These calculated values have been blurred a little, so none is exact.

Note that the approximate dielectric-dependent hybrid with spin–orbit coupling VBO (LaScO3 relative to KTaO3) for the LaScO3/KTaO3 heterojunction, strained to LaScO3 (001) is about -0.1 eV.
Approximate r2SCAN CBO (Ge relative to Si) for the interface of germanium grown on (001) silicon: 0.40 eV.
Density functional theory with approximate r2SCAN (Ansatz, on a learned potential's structure, coarse mesh) puts the energy of segregation per defect for a Σ11(113) grain boundary in Rh with P in hole 1 at about -0.92 eV.
The predicted ΔE_m for migration in the (0 0 1) plane for S migration by the vacancy mechanism in Al2O3 (R-3c, corundum, on O's site, paired with a vacancy of O, charge 0) (remark: At the highest saddle the closed shell isn't the lowest electronic state), using approximate r2SCAN, is 4.12 eV.
The (0/−2) charge transition level below the CBM that approximate HSE06 assigns to the complex formed by a substitutional Sn dopant and a substitutional Sn dopant in diamond (C) (remark: Sn_C–Sn_C(0) may not be converged; Sn_C–Sn_C(-2) may not be converged) is 0.58 eV.
[approximate r2SCAN] The energy of the lowest-lying structure found with net charge +2 and pair distance 3.74 Å, referenced to the closest pair for the complex formed by a S substitutional on N and a C substitutional on Ga in GaN is about 0.81 eV.
If approximate HSE06 is used for Lu on Hf's site next to Ti on Hf's site in monoclinic HfO2 (P21/c), the resulting E_bind (positive = bound) for (Lu_Hf-Ti_Hf)[−2] formed from Lu_Hf[−1] + Ti_Hf[−1] is 0.21 eV.
In this work, the (+1/0) charge transition level above the VBM for the complex formed by an As vacancy and a Ga-on-As antisite in GaAs (remark: Ga_As–v_As can rearrange into a lower defect) at the approximate HSE06 level is about 0.7 eV.
The (+1/0) charge transition level above the VBM that approximate r2SCAN assigns to the complex formed by N at an interstitial site and an As substitutional on Si in 4H-SiC is 1.2 eV.
For reference, the approximate HSE06 with spin–orbit coupling CBO (In0.1875Al0.8125P relative to In0.0625Ga0.9375P) for In0.0625Ga0.9375P/In0.1875Al0.8125P on In0.0625Ga0.9375P(001) is about -0.3 eV.
Using approximate r2SCAN with HSE06 band edges, we find that the p-type barrier height for a PtSi/ZnTe(001) stack (remark: this method failed a lab check: a barrier's change between two contacts on one III–V crystal; this method failed a lab check: a barrier's change between two nitrides or other such compounds on Si or Ge) is about 0.8 eV.
Within the approximate r2SCAN approximation, the E_bind (positive = bound) for (F_O-Zr_Al)[+1] formed from F_O[+1] + Zr_Al[0] for the complex formed by a Zr substitutional on Al and a F substitutional on O in sapphire (Al2O3) takes the value about 0.61 eV.
Our approximate HSE06 estimate of the E_bind (positive = bound) for neutral defects for the complex formed by an O vacancy and a La vacancy in rhombohedral AlLaO3 is 7.15 eV.
For Ga- or In-site Sc at the In0.5Ga0.5As-on-InP(001) interface (1.43×10¹⁴ per cm²), the segregation energy from bulk In0.5Ga0.5As at the approximate HSE06 level of theory is about -0.33 eV.
The approximate PBE0 value of the metastable (+1/0) charge transition level above the VBM for the complex formed by a C substitutional on O and a C substitutional on O in monoclinic ordered Hf0.5Zr0.5O2 (No. 7, an ordered alloy) (remark: a level of C_O–C_O may be missing) is 3.22 eV.
